Learned estimates of DFT results for materials that may not exist (not calculations):

tetragonal Mg5Ga5Al2 [P4/m] by ML-r2SCAN => reflectance at a wavelength of 550 nm 78.6 %
trigonal Mg2Hf4CN [P-3m1] by ML-r2SCAN => reflectance at a wavelength of 550 nm 47.3 %
tetragonal Mg4Mn7NiAs36 [I4/mmm] by ML-r2SCAN => reflectance at a wavelength of 550 nm 51.6 %
trigonal SrSnPb2Au7 [P-31m] by ML-r2SCAN => reflectance at a wavelength of 550 nm 65.1 %
hexagonal YZrTi6 [P-6m2] by ML-r2SCAN => reflectance at a wavelength of 550 nm 60.1 %
trigonal Ni2F [P-3m1] by ML-r2SCAN => reflectance at a wavelength of 550 nm 49.1 %
YPbW4O10 [I4/m] by ML-r2SCAN => reflectance at a wavelength of 550 nm 18.3 %
tetragonal HfNAu [P4/nmm] by ML-r2SCAN+rVV10 => reflectance at a wavelength of 550 nm 43.0 %
Ba4Al8CoPdPt2Au6 [Cmcm] by ML-r2SCAN => reflectance at a wavelength of 550 nm 54.2 %
tetragonal La2Hf4ZnP8Pt [P42/nnm] by ML-r2SCAN => reflectance at a wavelength of 550 nm 43.7 %
orthorhombic Sr3MgAl [Cmcm] by ML-r2SCAN => reflectance at a wavelength of 550 nm 56.4 %
monoclinic YMg11Rh [C2/m] by ML-r2SCAN => reflectance at a wavelength of 550 nm 66.9 %
orthorhombic Hf2Li2Ga [Cmmm] by ML-r2SCAN => reflectance at a wavelength of 550 nm 53.3 %
tetragonal HfMn4Ge8 [I4/mmm] by ML-r2SCAN => reflectance at a wavelength of 550 nm 54.0 %
monoclinic Y3Ga2Fe2Co2Rh [C2/m] by ML-r2SCAN => reflectance at a wavelength of 550 nm 53.6 %
SrSc2Ge2 [Pmm2] by ML-r2SCAN => reflectance at a wavelength of 550 nm 44.5 %